A fitted model's guesses for known or invented materials (not first-principles results):

We ran ML-r²SCAN+rVV10 on Bi4SeS5 [C2/m] (temperature: 300) and found that its direction-averaged phonon thermal conductivity of the isotopically pure crystal at 300 K from the Boltzmann transport equation with r2SCAN is 1.4 W m⁻¹ K⁻¹.
We ran ML-r²SCAN+rVV10 on the antifluorite K₂S(111)/hexagonal GaN(112̄0) interface, coincidence cell 4 (remark: this method failed a lab check) and found that its work per unit area to separate the interface into two free surfaces is 0.5 J/m^2.